Provenance: each value below was estimated by a machine-learned model emulating the named method, and none was calculated or measured. Some random noise has been added.

Result for an extra S atom between lattice sites next to a single C atom replacing Si in SiGe, ML-estimated HSE06 level, neutral-state binding energy: 0.9 eV.
With exchange and correlation described by ML-estimated HSE06, the trap binding energy (last interstitial only, all species neutral, positive if trapped) for the Mn interstitial bound to a complex of one vacancy and three Mg on adjoining lattice sites in Si is 2.80 eV.
Modelling a single Zn interstitial immediately neighbouring the In_Ge substitutional defect in SiGe, ordered as zinc blende (the real alloy is random) (remark: all defects neutral) with ML-estimated HSE06, one finds that the defect-pair binding energy is about 1.4 eV.
ML-estimated HSE06 | interstitial Ru trapped by a dopant-vacancy complex of composition Al2V in germanium | incremental binding energy (separate cluster and interstitial minus the combined complex, all neutral) | 3.33 eV
Note that the ML-estimated HSE06 binding energy (drop in energy from two distant neutral defects to one neutral pair) for a defect pair in silicon with Re substituting for Si next to the Sr_Si substitutional defect is 2.4 eV.
Modelling Li at a site normally held by Ge next to Br at a site normally held by Ge in SiGe, ordered as zinc blende (the real alloy is random) with ML-estimated HSE06, one finds that the binding energy (separated minus paired, all defects neutral) is 3.3 eV.
Within ML-estimated HSE06, the neutral-pair binding energy (positive when the pair is more stable than its separate neutral parts) for Ni substituting for Ge in the first coordination shell of a single Sc interstitial in SiGe, ordered as zinc blende (the real alloy is random) comes to 2.1 eV.
ML-estimated HSE06 predicts the interstitial trapping energy (energy before capture minus energy after, neutral charge states throughout) for the vacancy-centred Al3V cluster in Ge after capturing one Ru atom in an interstitial position to be 2.8 eV.
The ML-estimated HSE06 functional places the defect-defect binding energy for B at an interstitial site paired with one Mo atom in place of a host Si atom at nearest-neighbour distance in silicon (remark: all defects neutral) at 2.57 eV.
Our ML-estimated HSE06 estimate of the total complex binding energy (summed formation energies of the neutral constituents minus that of the neutral cluster) for the vacancy-centred SnSb2V cluster in Si is 4.3 eV.
When silicon containing the vanadium-on-Si substitution and the F_i defect as nearest neighbours is treated with ML-estimated HSE06, the binding energy (separated minus paired, all defects neutral) is 2.3 eV.
